Properties predicted by machine learning for known or invented materials:

Task: estimate the ML-r2SCAN+rVV10 result for the (001) face of CrH₁₆C₈O₂P₂ (P1̄) (from the bulk band edges).
Answer: ionization potential 3.48 eV

Q: What does ML-DFT-HSE06 give for the (101̄2) face of Be₄Zn₂Se₃S₃ (P321) (from the bulk band edges)?
A: The ionization potential is 6.47 eV.

Q: What does ML-DFT-HSE06 give for the (100) face of Ba₂WO₅ (C2/c) (from the bulk band edges)?
A: The ionization potential is 4.45 eV.

Task: estimate the ML-DFT-HSE06 result for the (001) face of NdYSc₂O₆ (I4̄m2) (from the bulk band edges) (remark: 4f levels left out).
Answer: ionization potential 5.98 eV

Q: What does ML-DFT-r2SCAN give for the (101̄) face of LiAc₂MgWN₅ (P1̄) (from the bulk band edges)?
A: The ionization potential is 2.95 eV.

Q: What does ML-DFT-HSE06 give for the (110) face of Ba₂MnMoO₆ (Fm3̄m) (from the bulk band edges)?
A: The ionization potential is 5.70 eV.

Task: estimate the ML-r2SCAN+rVV10 result for the (100) face of olivine-type Ca₂SiS₄ (from the bulk band edges).
Answer: ionization potential 6.71 eV

Q: What does ML-r2SCAN+U give for the (100) surface of K3MnF7 (P4/mbm) (from the bulk band edges)?
A: The ionization potential is 6.81 eV.

Task: estimate the ML-r2SCAN+rVV10 result for the (010) face of SbH₁₆C₈O₂F₂ (P1̄) (from the bulk band edges).
Answer: ionization potential 5.44 eV

Task: estimate the ML-DFT-HSE06 result for the (001) face of KLiTiF₆ (P2₁/c) (from the bulk band edges).
Answer: ionization potential 10.02 eV

Q: What does ML-DFT-r2SCAN give for the (001) surface of CsYF4 (P4/mbm) (from the bulk band edges)?
A: The ionization potential is 6.31 eV.

Task: estimate the ML-DFT-r2SCAN result for the (001) face of LaGaO₃ (Pnma) (from the bulk band edges).
Answer: ionization potential 6.46 eV

Q: What does ML-r2SCAN+rVV10 give for the (100) face of Th₅Te₅Se₃S₂ (P1̄) (from the bulk band edges)?
A: The ionization potential is 5.56 eV.

Task: estimate the ML-r2SCAN+U result for the (011) face of BaSc₂MgO₅ (Immm) (from the bulk band edges).
Answer: ionization potential 3.85 eV

Task: estimate the ML-r2SCAN+U result for the (001) face of NaLaVO₄ (P4/nmm) (from the bulk band edges).
Answer: ionization potential 2.94 eV

Task: estimate the ML-DFT-HSE06 result for the (100) surface of AcPS (I-42m) (from the bulk band edges).
Answer: ionization potential 4.27 eV